Estimated by a model fitted to DFT

Formula  Method  Remark  Work of separation (WoS) [J/m2]
HfB12(100)/triclinic HfZrO4(001) [baddeleyite (001)] interface  ML-estimated r2SCAN+rVV10  this method failed a lab check: work of separation  2.5
Co2B(101)/CaAg(010) interface  ML-estimated r2SCAN+rVV10  -  2.4